Values estimated by a neural network for known or invented materials:

crystal & symmetry & case & theory & result \\
\hline
Ca4La2VPO12 & P21/c & - & ML-DFT (r2SCAN) & mean lattice thermal conductivity with one isotope of each element at 300 K by the Boltzmann equation in r2SCAN 1.71 W/(m K) \\
LiInSe2 & Pmma, orthorhombic & at 300 K & ML-DFT (r2SCAN) & isotopically pure lattice thermal conductivity 3.5 W/(m K) \\
Zr4Mo7SeO32 & P1 & at 300 K & ML-DFT (r2SCAN) & isotopically pure lattice thermal conductivity 1.14 W/(m K) \\
LiHgGaGeP4 & I-4 & - & ML-DFT (r2SCAN) & mean lattice thermal conductivity with one isotope of each element at 300 K by the Boltzmann equation in r2SCAN 4.0 W/(m K) \\
EuHf2O4 & I4_1/amd, tetragonal & at 300 K & ML-r²SCAN+U & isotopically pure lattice thermal conductivity 6.7 W/(m K) \\
C16H48Si8 & P-1, triclinic & temperature: 300 & ML-r²SCAN+rVV10 & mean lattice thermal conductivity with one isotope of each element at 300 K by the Boltzmann equation in r2SCAN 2.09 W/(m K) \\
ordered Mg0.5Zn0.5Se & P321, trigonal & at 300 K & ML-r²SCAN+rVV10 & isotopically pure lattice thermal conductivity 4.7 W/(m K) \\
Li4B3Si3O12Br & P-43n, cubic & at 300 K & ML-DFT (r2SCAN) & isotopically pure lattice thermal conductivity 9.3 W/(m K) \\
NdZnAsO & P4/nmm & - & ML-DFT (r2SCAN) & mean lattice thermal conductivity with one isotope of each element at 300 K by the Boltzmann equation in r2SCAN 6.4 W/(m K) \\
Tl4In3AlS8 & P4/nbm, tetragonal & - & ML-r²SCAN+rVV10 & mean lattice thermal conductivity with one isotope of each element at 300 K by the Boltzmann equation in r2SCAN 0.56 W/(m K) \\
Ba9Sn4O17 & I-4, tetragonal & - & ML-DFT (r2SCAN) & mean lattice thermal conductivity with one isotope of each element at 300 K by the Boltzmann equation in r2SCAN 1.35 W/(m K) \\
Sc2S3 & Cmc21 & at 300 K & ML-r²SCAN+rVV10 & isotopically pure lattice thermal conductivity 5.0 W/(m K) \\